According to ML-DFT-r2SCAN, W5TiHf3Ca3O26 in #163 has an electron effective mass of 7.8 electron masses.
At the ML-r2SCAN+U level, MoK2Br6 in #87 shows an electron effective mass of 1.88 electron masses.
At the ML-DFT-r2SCAN level, Zr24GeO47 in P1 shows an electron effective mass of 6.8 electron masses.
At the ML-r2SCAN+rVV10 level, IO2As in #19 shows an electron effective mass of 0.84 electron masses.